Estimates, from a fitted model

For each compound: ML-estimated enthalpy of formation from the elements [eV atom⁻¹]; ML-estimated polycrystalline bulk modulus [GPa]; ML-estimated θ_D [K]; ML-estimated total thermal conductivity [W/(cm K)]
AuBrTe | -0.18 24.3 129 0.0071
NbS2F | -1.7 29.9 274 0.0342
Sn4Bi2Se4S3 | -0.43 37.6 180 0.0065
Li3GdF6 | -3.7 65 430 0.0263
NaAs (P21/c) | -0.40 26.5 243 0.0135
HfAl1.07Zn1.93 | -0.41 110 375 0.52
GdDy | -0.08 39.6 174 0.079
Sm3Rb3Cu2O8 | -2.4 78 313 0.0200